Estimates for ideal, clean interfaces

ML-predicted r2SCAN+rVV10 run on trigonal Sb₂Te(0001) grown on D022 NbGa₃(112) finished: ideal work of separation (W_sep) = 1.03 J/m²